# Machine-learning estimates for materials that may not exist

We ran ML-r²SCAN+rVV10 on non-crystalline Si<sub>94</sub>Te<sub>6</sub> (remark: a learned potential made the glass) and found that its density (d) is 3.5 g/cm3. We ran ML-r²SCAN+rVV10 on non-crystalline SiZrWO<sub>x</sub>N<sub>y</sub> (Si:Zr:W = 79:17:4, O:N = 70:30) (remark: a learned potential made the glass) and found that its density (d) is 3.3 g/cm3.